Approximate values from a learned model for known or invented materials

| formula | method | remark | n-type Schottky barrier height [eV] |
|---|---|---|---|
| monolayer SnSe2 on In(101) | ML-r2SCAN+rVV10 with HSE06 band edges | this method failed a lab check | 0.03 |
| monolayer PtS2 on Nb(110) | ML-r2SCAN+rVV10 with HSE06 band edges | this method failed a lab check | 1.89 |
| ML GaTe supported on Tl (0001) | ML-r2SCAN+rVV10 with HSE06 band edges | this method failed a lab check | 0.34 |
| ML BiOBr supported on CuZn (110) | ML-r2SCAN+rVV10 with HSE06 band edges | this method failed a lab check | -0.25 |
| ML phosphorene supported on NiTe₂ | ML-r2SCAN+rVV10 with HSE06 band edges | this method failed a lab check | 0.72 |
| ML GaSe supported on Cu₃Au (111) | ML-r2SCAN+rVV10 with HSE06 band edges | this method failed a lab check | 0.77 |
| ML SnS supported on Ru (0001) | ML-r2SCAN+rVV10 with HSE06 band edges | this method failed a lab check | 0.82 |
| ML HfSe₂ supported on Au (111) | ML-r2SCAN+rVV10 with HSE06 band edges | this method failed a lab check | 0.25 |